{"compound": "Al4GaZn5", "space_group": "P4/mmm", "method": "ML-r2SCAN", "second-order elastic constant C12 [GPa]": 70}
{"compound": "Bi₂GeY₃", "space_group": "Immm, no. 71", "method": "ML-r2SCAN", "second-order elastic constant C12 [GPa]": 24}